Estimated by a model fitted to DFT

ML-predicted r2SCAN+rVV10 predicts that P6/mmm NbAu2(11-20) on Fm-3m Al(100) has a work of separation of 3.14 J/m².
ML-predicted r2SCAN+rVV10 gives Im-3m W(111) on Pnma GeSe(001) (remark: this method failed a lab check: work of separation) a work of separation of 2.63 J/m².